Estimates, from a fitted model

# ML-estimated volume per atom [Å³]; ML-estimated formation enthalpy [eV/at.]; ML-estimated total thermal conductivity [W/(m K)]; ML-estimated bulk modulus K [GPa]
ordered Hf0.5Ti0.5Si: 15.83 -0.83 22.2 152
Cs2Bi3P3O13 (#2): 16.40 -2.12 1.23 37.2
H7P2AsBrF: 13.97 -0.35 1.35 9.9
PrAgGe: 22.2 -0.68 1.90 82
W1.8Mo0.2N3: 10.86 -0.26 24.5 301
Cs2SbI3F2: 37.5 -1.69 0.456 12.3
SiH10O4F6 (#4): 9.30 -1.77 1.34 15.4
Ca2YMoO6: 12.89 -3.07 2.68 136